| compound | symmetry | method | absorption cross section per unit volume of a small sphere in water from 700 to 1350 nm [μm²/μm³] |
|---|---|---|---|
| Ir₆Co₂Tm₂La | I4/mmm, No. 139 | ML-DFT-r2SCAN | 3.42 |
| TiSeO | P2₁/m, No. 11 | ML-r2SCAN+rVV10 | 4.37 |
| ZrScY₂O | P3m1, No. 156 | ML-DFT-r2SCAN | 5.92 |
| Zn₆ScBa₅ | Cmmm, No. 65 | ML-DFT-r2SCAN | 7.51 |